GaSb–Hg0.0625Mg0.9375S0.8125Te0.1875 heterointerface on a (001) ZnSe0.5625Te0.4375 substrate; ML-HSE06 + spin-orbit coupling (remark: this method failed a lab check); valence band step from the second layer to the first layer: 2.24 eV
elemental tin (Sn) (I41/amd, no. 141), Ti at infinite dilution; ML-r2SCAN meta-GGA; impurity solution energy relative to its pure element: 0.63 eV
ZrCu7In5 (Imm2, no. 44); ML-r2SCAN meta-GGA; ΔEf: -0.10 eV/atom
Mg3Ag2Hg (0001) surface (P-3m1, no. 164); an ML model of the study of adsorption in HSE06 (starting from r2SCAN+rVV10's structures); ΔE_ads(CO) at the HSE06 level: -0.25 eV
As3IrRh2S9 (P4122); ML-r2SCAN+rVV10 (remark: without LO-TO splitting); ω_max(Γ): 417 cm^-1
Ti5V15Ga4Cu18Rh6 (Cm, no. 8); ML-r2SCAN meta-GGA; plasma frequency ωp: 1.66 eV
MgCuP (P4/nmm, no. 129), antisite copper on the magnesium sublattice, at the allowed chemical potentials that minimize its formation energy; ML-r2SCAN with HSE06 band edges (remark: further charges may be stable); formation energy with the Fermi level at midgap: 0.31 eV
La6FePt3 (P21/c); ML-r2SCAN meta-GGA; estimated E_gap: 0.00 eV
Pt(001)–GeO2(101) (rutile type) interface; ML-r2SCAN+rVV10 with HSE06 band edges; electron Schottky barrier: 1.10 eV
Fe2GeP (100) surface (P21/c, no. 14); ML-r2SCAN meta-GGA; WF: 4.91 eV
gallium-antimony-selenium glass (2 at.% Ga, 35 at.% Sb and 63 at.% Se); ML-r2SCAN+rVV10 (remark: a learned potential made the glass); Young's modulus of elasticity: 19.9 GPa
Hf2O (110) surface (Pnnm, no. 58); ML-r2SCAN meta-GGA; WF: 3.61 eV